LuO2H2Cl [P2_1/m], (1 0 0) facet, from the bulk band edges | ML-r²SCAN+rVV10 | ionization potential (IP): 7.5 eV
NbInSr4O8 [Cmmm], (1 0 0) facet, from the bulk band edges | ML-r2SCAN | ionization potential (IP): 4.9 eV
Nb5Ti4Li5SiO25 [P1], (1 1 -2) facet, from the bulk band edges | ML-r2SCAN | ionization potential (IP): 7.6 eV
GeSc2Te4 [R-3m], (10-110) surface, from the bulk band edges | ML-HSE06 | ionization potential (IP): 5.2 eV
Ru2Te3S10 [C2/c], (1 3 0) facet, from the bulk band edges | ML-r2SCAN | ionization potential (IP): 5.3 eV
Ge4TeO3 [Pmn2_1], (1 1 0) facet, from the bulk band edges | ML-HSE06 | ionization potential (IP): 4.9 eV
C2H2O4·2H2O [P21/c], (010) surface, from the bulk band edges | ML-r2SCAN | ionization potential (IP): 7.0 eV
Pr4Sr3O9 [C2/m], (1 1 0) facet, from the bulk band edges | ML-HSE06 (remark: 4f levels left out) | ionization potential (IP): 5.1 eV
ZnHgSe2 [Pna2_1], (0 1 1) facet, from the bulk band edges | ML-HSE06 | ionization potential (IP): 6.0 eV
Bi2BaGe4S6 [Pbca], (0 1 0) facet, from the bulk band edges | ML-r2SCAN | ionization potential (IP): 4.0 eV
ScY3O4Br4 [Amm2], (1 1 1) facet, from the bulk band edges | ML-HSE06 | ionization potential (IP): 7.5 eV
MgNi3O4 [P63mc], (21-30) surface, from the bulk band edges | ML-r²SCAN+U | ionization potential (IP): 5.2 eV
Ge9Se2 [P-3m1], (0001) facet, from the bulk band edges | ML-HSE06 | ionization potential (IP): 4.8 eV
AgLaSrTe3 [Cmcm], (0 0 1) facet, from the bulk band edges | ML-r²SCAN+rVV10 | ionization potential (IP): 5.1 eV
SrRb4Cl6 [R-3c], (01-12) facet, from the bulk band edges | ML-r²SCAN+rVV10 | ionization potential (IP): 6.1 eV
Sr2V2O7 (strontium pyrovanadate) [P-1], (1 0 0) facet, from the bulk band edges | ML-r2SCAN | ionization potential (IP): 7.3 eV